Properties predicted by machine learning (not simulated directly)

When BaCa(SO4)2 [Amm2] (at 300 K) is calculated with ML-DFT-r2SCAN, the lattice thermal conductivity at a grain size of 100 nm is 1.17 W/(m K). When CaAlB3O7 [Cmme] (at 300 K) is calculated with ML-DFT-r2SCAN, the lattice thermal conductivity at a grain size of 100 nm is 7.0 W/(m K). We ran ML-r²SCAN+U on MnRh2F8 [I-42m] (at 300 K) and found that its lattice thermal conductivity at a grain size of 100 nm is 3.29 W/(m K). We ran ML-r²SCAN+rVV10 on LaInTeSe [R3m] (calculated at 300 K) and found that its lattice thermal conductivity at a grain size of 100 nm is 0.80 W/(m K). We ran ML-r²SCAN+U on K3Mn2Nb6At18Cl3 [R-3] (at 300 K) and found that its lattice thermal conductivity at a grain size of 100 nm is 0.374 W/(m K). We ran ML-DFT-r2SCAN on NaGe2N3 [Cmc21] (calculated at 300 K) and found that its lattice thermal conductivity at a grain size of 100 nm is 13.1 W/(m K). We ran ML-DFT-r2SCAN on Ca2GaSbO6 [P21/c] (calculated at 300 K) and found that its lattice thermal conductivity at a grain size of 100 nm is 4.6 W/(m K). When MgGa2S4 [P-42m] (calculated at 300 K) is calculated with ML-DFT-r2SCAN, the lattice thermal conductivity at a grain size of 100 nm is 8.0 W/(m K). When Cd2Si2As3P [C2] (calculated at 300 K) is calculated with ML-DFT-r2SCAN, the lattice thermal conductivity at a grain size of 100 nm is 2.89 W/(m K). We ran ML-DFT-r2SCAN on Li6LaYS8 [P-3] (at 300 K) and found that its lattice thermal conductivity at a grain size of 100 nm is 1.42 W/(m K). We ran ML-DFT-r2SCAN on Ba2B2O5 [P21/c] (calculated at 300 K) and found that its lattice thermal conductivity at a grain size of 100 nm is 1.12 W/(m K). We ran ML-r²SCAN+rVV10 on Th2H2SeS2 [R-3m] (at 300 K) and found that its lattice thermal conductivity at a grain size of 100 nm is 6.9 W/(m K). When CuFeO2 [Pc] (calculated at 300 K) is calculated with ML-r²SCAN+U+rVV10, the lattice thermal conductivity at a grain size of 100 nm is 3.59 W/(m K). We ran ML-DFT-r2SCAN on Ga(SeO4)F [C2/c] (calculated at 300 K) and found that its lattice thermal conductivity at a grain size of 100 nm is 3.39 W/(m K). We ran ML-DFT-r2SCAN on Ba3HfZr2O9 [P-3m1] (at 300 K) and found that its lattice thermal conductivity at a grain size of 100 nm is 3.81 W/(m K). When La2Ce3PuB2O14 [P-3m1] (at 300 K) is calculated with ML-DFT-r2SCAN, the lattice thermal conductivity at a grain size of 100 nm is 2.50 W/(m K). When Tl3PO4 [P63] (calculated at 300 K) is calculated with ML-DFT-r2SCAN, the lattice thermal conductivity at a grain size of 100 nm is 0.52 W/(m K). When HfCr3InAg2SnS10 [I-4m2] (calculated at 300 K) is calculated with ML-DFT-r2SCAN, the lattice thermal conductivity at a grain size of 100 nm is 1.39 W/(m K). We ran ML-DFT-r2SCAN on Nd4Th2Mg2S9O3 [R3m] (calculated at 300 K) and found that its lattice thermal conductivity at a grain size of 100 nm is 1.69 W/(m K). We ran ML-DFT-r2SCAN on Mn2HfO7 [Pa-3] (calculated at 300 K) and found that its lattice thermal conductivity at a grain size of 100 nm is 1.65 W/(m K). We ran ML-DFT-r2SCAN on CuRhO2 [P63/mmc] (at 300 K) and found that its lattice thermal conductivity at a grain size of 100 nm is 33.0 W/(m K). We ran ML-r²SCAN+rVV10 on YScS3 [P21/m] (calculated at 300 K) and found that its lattice thermal conductivity at a grain size of 100 nm is 3.05 W/(m K). We ran ML-DFT-r2SCAN on RbAlS2 [P41212] (calculated at 300 K) and found that its lattice thermal conductivity at a grain size of 100 nm is 1.65 W/(m K). We ran ML-DFT-r2SCAN on Ba3BeTa2O9 [P-43n] (calculated at 300 K) and found that its lattice thermal conductivity at a grain size of 100 nm is 3.59 W/(m K).